Predictions of a model fitted to DFT (not first-principles results).

Within ML-HSE, monoclinic Tl6Nb2Fr3SbO12 (space group No. 8) is found to have an estimated band gap of 3.37 eV. Within ML-HSE, rhombohedral RuPbBa3O6 (space group No. 167) is found to have an estimated band gap of 1.77 eV. HfW7Si16O48 (space group C2/c) was studied in ML-HSE, where its estimated band gap equals 1.77 eV. Within ML-GW (G₀W₀@HSE06), orthorhombic SnAl4O7 (space group No. 31) is found to have an estimated band gap of 6.34 eV. Cs2TiO(P2O7) (space group Pnma) was studied in ML-DD-RSH-CAM with spin-orbit coupling, where its estimated band gap equals 8.08 eV. monoclinic Pt4Y3CaO14 (space group No. 5) was studied in ML-HSE, where its estimated band gap equals 0.03 eV. trigonal Al15ZrC8 (space group No. 156) was studied in ML-HSE, where its estimated band gap equals 0.00 eV. Within ML-HSE, cubic AmNaFr2Br6 (space group No. 225) is found to have an estimated band gap of 2.51 eV.